(20-1)-oriented Ti35Nb22Au surface (P2/m) by an ML model of the study of adsorption in HSE06 (starting from r2SCAN's structures) => adsorption energy of H by HSE06 -1.19 eV
(101)-oriented RuPt surface (P4/mmm) by ML-r²SCAN => adsorption energy of CO by r2SCAN -2.16 eV
(110)-oriented Ba2Pd2Au surface (P4/mbm) by ML-RPBE => adsorption energy of N by RPBE 1.21 eV
HfNiPd6 (P4/mmm), (001) surface by ML-r²SCAN => adsorption energy of O by r2SCAN 0.76 eV
(012)-oriented CrIr7N16 surface (P1) by ML-RPBE => adsorption energy of OH by RPBE -0.05 eV
(10-10)-oriented Gd5Zn3Ni5Ge2 surface (P-62m) by ML-r²SCAN => adsorption energy of Cl by r2SCAN -2.91 eV
(100)-oriented Zn3Ti2N5 surface (Cmc21) by an ML model of the study of adsorption in HSE06+D4 (starting from r2SCAN's structures) => adsorption energy of Cl by HSE06+D4 -0.74 eV
Ga2Co7Cu (Ima2), (010) surface by ML-RPBE => adsorption energy of H by RPBE -0.41 eV
(001)-oriented Zr2Zn2Sn surface (Immm) by ML-RPBE => adsorption energy of H by RPBE -0.33 eV
(001)-oriented LuCoGe surface (Pnma) by ML-RPBE => adsorption energy of O by RPBE -1.99 eV
(21-1)-oriented Mn3Al8 surface (C2/c) by ML-r²SCAN => adsorption energy of F by r2SCAN -1.78 eV
(100)-oriented Sr2InGe3 surface (Pnma) by ML-RPBE => adsorption energy of OH by RPBE -1.21 eV